1. tetragonal SnGe2Si in I-42d: ML-r2SCAN highest polar longitudinal optical phonon frequency 388 cm^-1
2. amorphous Zn46Ge20Cu17In17 oxide: ML-r2SCAN with HSE06's shift (remark: a learned potential made the glass; this method failed a lab check) refractive index at a wavelength of 633 nm 2.01